Machine-learning estimates, not calculations

ML-estimated HSE gives the potassium-silicon pair (KHf–SiO) in HfZrO₄ (HZO) [Pc] (long-range-ordered alloy) (remark: shallow levels aren't counted) an E(3-/4-) - E_VBM of 4.25 eV.